To the reader: each result here is what a machine-learned model estimates the named functional would give, not a calculation or measurement. Some random noise has been added.

Estimated relaxed interfacial work of separation for wolframite-type InTaO4(010) covered first with N at a dose of 1.0e15 cm^-2 and then with Pt3Sn(111) (remark: not checked against measurements) (ML-predicted r2SCAN): 0.13 J/m2.
What does ML-predicted r2SCAN+rVV10 give for the relaxed interfacial work of separation of Cu(111) on ilmenite-type ZnTiO3(0001) with 9.0 F atoms per square nanometre where the two meet (remark: this method failed a lab check: a work of adhesion's change between two substrates)? about 0.87 J/m2.
When one Y atom in place of a host Ge atom with an interstitial Ru atom as its nearest neighbour in germanium is treated with ML-predicted HSE06, the neutral-pair binding energy (positive when the pair is more stable than its separate neutral parts) is 2.5 eV.
Q: What is the ML-predicted r2SCAN+rVV10 work of adhesion (energy per area to part the interface into relaxed surfaces, leaving the impurity where the energy is lower) for Pt3Sn(111) on fluorite-type CaF2(111) with 9.0 atoms/nm² of Si where the two meet (remark: this method failed a lab check: a work of adhesion's change between two substrates)? A: 0.34 J/m².
Checked the ML-predicted HSE06 interstitial trapping energy for an interstitial Ta atom bound to a monovacancy with two Bi substituted in its first shell in Si (Fd-3m) (remark: all defects neutral) and got 2.1 eV.
For reference, the ML-predicted r2SCAN+rVV10 relaxed film-substrate work of separation for a film of Mo(110) on Si-ended CoSi(111) (FeSi structure) with 4.0e14 C atoms per square centimetre at the interface (remark: this method has passed no lab check, and failed one on pairs that react) is 4.38 J/m2.
The predicted neutral-pair binding energy (positive when the pair is more stable than its separate neutral parts) for one Zr atom in place of a host Si atom next to Al substituting for Si in Si (Fd-3m), using ML-predicted HSE06, is 0.65 eV.
The table lists the ML-predicted HSE06 association energy (energy released on pairing, with all species neutral) for the first-neighbour pair formed by Ta occupying one Ge site and a vacancy on the Ge sublattice in SiGe as 2.60 eV.
The neutral-pair binding energy for substitutional Bi on the N site as a nearest neighbour of substitutional Se on the N site in bulk hexagonal BN, according to ML-predicted HSE06, is 0.2 eV.
Modelling RuAl(110) on NaCl(110) (rock salt structure) with 13.7 atoms/nm² of S between them (remark: this method failed a lab check: a work of adhesion's change between two substrates) with ML-predicted r2SCAN+rVV10, one finds that the interfacial work of separation (both surfaces relaxed, impurity retained by the one that binds it more strongly) is 0.5 J/m2.
The ML-predicted r2SCAN+rVV10 work of separation after relaxation for the Pt(111)/Ga-ended 211 MAX-type Ti2GaC(0001) junction incorporating 2/3 ML of F (remark: this method has passed no lab check, and failed one on pairs that react) is 1.9 J/m2.
If you need the interface segregation energy (lowest-energy interface site minus semiconductor bulk site) for Pt at an interstitial site sitting between the Hf5Ge3 film and the Ge(111) surface (remark: an idealized interface), ML-predicted r2SCAN gives about -2.2 eV.
The predicted interface segregation energy for S on the Ge sublattice where Er3Si5 meets Ge(110) (remark: an idealized interface), using ML-predicted r2SCAN, is about -4.25 eV.
